Estimates for ideal, clean interfaces

ML-predicted r²SCAN+rVV10 run on Fdd2 Y3Ge5(011) on Imm2 Cu2GeTe3(010) finished: work of separation = 1 J/m²
ML-predicted r²SCAN+rVV10 run on bcc W (110)/C15 YRh2 (111) junction finished: work of separation = 4.05 J/m²
ML-predicted r²SCAN+rVV10 run on P63/mmc Be(0001) on P-3m1 SrMg2N2(0001) (remark: this method failed a lab check: work of separation) finished: work of separation = 1.16 J/m²
ML-predicted r²SCAN+rVV10 run on tetragonal Ba2SnO4 (001)/cubic BeSe (100) junction finished: work of separation = 1.16 J/m²
ML-predicted r²SCAN+rVV10 run on orthorhombic Y4C5 (010)/fcc Rh (100) junction finished: work of separation = 4.11 J/m²
ML-predicted r²SCAN+rVV10 run on I4/mcm W2B(101) on Pna21 ZnCl2(010) (remark: this method failed a lab check: work of separation) finished: work of separation = 1.59 J/m²
ML-predicted r²SCAN+rVV10 run on orthorhombic SrRuO3 (010)/hexagonal Ta2AlC (0001) junction finished: work of separation = 4.87 J/m²
ML-predicted r²SCAN+rVV10 run on Al(001) on PdSi(111) (MnP structure) (remark: this method has passed no lab check, and failed one on pairs that react) finished: work of separation = 2.37 J/m²
ML-predicted r²SCAN+rVV10 run on bcc V (100)/orthorhombic FeAl3Si2 (100) junction finished: work of separation = 4.07 J/m²
ML-predicted r²SCAN+rVV10 run on cubic YP (100)/rock-salt LiH (100) junction (remark: this method failed a lab check: work of separation) finished: work of separation = 0.44 J/m²
ML-predicted r²SCAN+rVV10 run on P4/mmm TaRu(110) on C2/m TaSb2(10-1) finished: work of separation = 2.49 J/m²
ML-predicted r²SCAN+rVV10 run on tetragonal Sn (100)/hexagonal Zr5Al3C (10-10) junction finished: work of separation = 2.25 J/m²
ML-predicted r²SCAN+rVV10 run on hexagonal V2AlC (0001)/orthorhombic LaGaO3 (110) junction (remark: this method failed a lab check: work of separation) finished: work of separation = 2.98 J/m²
ML-predicted r²SCAN+rVV10 run on interface between Cd (0001) and In2O3 (11−20) (corundum structure) (remark: this method failed a lab check: a work of adhesion's change between two substrates) finished: work of separation = 0.89 J/m²
ML-predicted r²SCAN+rVV10 run on interface between K (110) and GaN (11−20) (wurtzite type) (remark: this method failed its lab check) finished: work of separation = 0.81 J/m²
ML-predicted r²SCAN+rVV10 run on cubic V3Sb (110)/cubic Sc2O3 (110) junction (remark: this method failed a lab check: work of separation) finished: work of separation = 2.51 J/m²